Neural-network predictions for real and hypothetical materials (not simulated directly).

- RbZrF<sub>5</sub> (Cmce): ML-DFT (r2SCAN) CBM effective mass 8.5 m₀
- Ba2HBr2F (P-4m2): ML-r2SCAN+rVV10 CBM effective mass 0.62 m₀
- ordered CoIn<sub>0.5</sub>Al<sub>0.5</sub>O<sub>3</sub> (C2/c): ML-r2SCAN+U CBM effective mass 6.5 m₀
- Sr2ScCo2GaO7 (P-6): ML-r2SCAN+U CBM effective mass 0.58 m₀
- ThCr2Si2-type BaZn<sub>2</sub>P<sub>2</sub>: ML-DFT (r2SCAN) CBM effective mass 0.255 m₀
- KFeBr4 (Pnna, #52): ML-r2SCAN+U+rVV10 CBM effective mass 29 m₀
- SrInH<sub>5</sub> (Pnma): ML-DFT (r2SCAN) CBM effective mass 0.66 m₀
- B<sub>6</sub>H<sub>4</sub>Cl<sub>2</sub>N<sub>2</sub>In (Pnma): ML-r2SCAN+rVV10 CBM effective mass 2.49 m₀
- SnTaV3O12 (R3c): ML-DFT (r2SCAN) CBM effective mass 2.48 m₀
- Fr<sub>2</sub>TlZn<sub>2</sub>F<sub>7</sub> (I4/mmm): ML-DFT (r2SCAN) CBM effective mass 0.63 m₀
- NaBiS<sub>2</sub> (R-3c): ML-DFT (r2SCAN) CBM effective mass 0.28 m₀
- ordered Sr<sub>3</sub>Sb<sub>1.5</sub>As<sub>0.5</sub> (P2<sub>1</sub>/c): ML-r2SCAN+rVV10 CBM effective mass 0.213 m₀